| crystal | symmetry | system | method | remark | result |
|---|---|---|---|---|---|
| iridium (Ir) | Fm3̄m, no. 225 | dilute solid solution of gold | ML-DFT (r2SCAN) | - | solution enthalpy referenced to the pure solute element 1.44 eV |
| a-S-Sb-Te (28 at.% Sb and 27 at.% Te, balance S) | - | - | ML-r2SCAN+rVV10 | a learned potential made the glass | formation energy per atom (E_form) -0.07 eV per atom |
| Al4SnSe7 | Pc | Mg on Al's site | ML-hybrid DFT (HSE06) | further charges may be stable | (-/0) CTL above the VBM 0.63 eV |
| Cl1 Cs1 F3 Sb1 | I4̄2m, no. 121 | - | ML-r2SCAN and HSE06 | - | static relative permittivity 12.3 |